Machine-learning estimates, not calculations

| Compound | Method | Work of separation W_sep [J/m2] |
|---|---|---|
| Cc Cu2SiSe3(010) on Fm-3m CaF2(110) | surrogate r²SCAN+rVV10 | 0.89 |
| face-centered cubic Pt (100) on top of Pu2C3-type Y2C3 (100) | surrogate r²SCAN+rVV10 | 3.93 |